Output of a DFT surrogate for possibly hypothetical materials (not calculations).

According to ML-DFT-r2SCAN, a SiNi₃PdPt₅Pb(110) slab in P4/mmm has a surface energy per unit area of 1.53 J/m².

At the ML-DFT-r2SCAN level, YbFeIr₇W₄ in P6₃/mmc shows a predicted electronic band gap of 0.00 eV.

According to ML-DFT-r2SCAN, a Ba₆Gd₃YO₁₀F₄(1-31) slab in P-1 has an ionization potential (IP) of 3.82 eV.

At the ML-DFT-r2SCAN level, crystalline Ta3Pt on amorphous Al2O3 with 2 O/nm² between them (remark: a learned potential made the glass) shows an unrelaxed W_sep of 2.95 J/m².

At the ML-r²SCAN+rVV10 with HSE06 band edges level, N on Se's site in CdSe in F-43m (remark: further charges may be stable) shows a (0/-1) charge transition level above the VBM of 0.17 eV.

At the ML-r²SCAN+U level, InGaGe2O8 in P-3m1 shows a hole effective mass of 3.5 m0.

According to ML-DFT-r2SCAN, an IrAu₂(111) slab in Fddd has an E_vac − EF of 5.18 eV.

At the ML-DFT-HSE06 level, Cu₂Ge₇O₁₆ in P-4b2 (remark: without LO-TO splitting) shows a top zone-centre optical mode of 943 1/cm.